In₂GeS₂ (No. 164)
functional: ML-r2SCAN meta-GGA
mean electron mass: 0.146 electron masses

P-3m1 CaMg2As2(10-11) on P4/nmm LaSF(001), fit 2
functional: ML-r2SCAN+rVV10 with HSE06 band edges
valence offset (film less substrate): 2.28 eV

amorphous As23Te37Se40
functional: ML-r2SCAN+rVV10
remark: a learned potential made the glass
Young's modulus: 16.4 GPa

amorphous Ge19Si21Te25Se35
functional: an ML model of a learned potential
density: 4.04 g/cm³